Machine-learning estimates, not calculations

We ran ML-predicted r2SCAN on vacancy-mediated K_Ga (V_Ga partner) carrying total charge -5 in Ga2O3 in C2/m (β-phase) and found that its kinetic barrier to long-range diffusion is 2.24 eV.

When interstitial sulfur diffusion in CdTe in F-43m (zinc-blende, charge +1) is calculated with ML-estimated HSE06, the migration barrier is 0.68 eV.